Machine-learning estimates for known or invented materials (not first-principles results).

| crystal | functional | remark | predicted optical band gap (Tauc) [eV] |
|---|---|---|---|
| amorphous Al0.34Ti0.29Ta0.29Si0.08O1.975 | ML-r2SCAN with HSE06's shift | a learned potential made the glass; this method failed a lab check | 4.38 |
| amorphous Zr54Ir28P18 oxide | ML-r2SCAN with HSE06's shift | a learned potential made the glass; this method failed a lab check | 4.24 |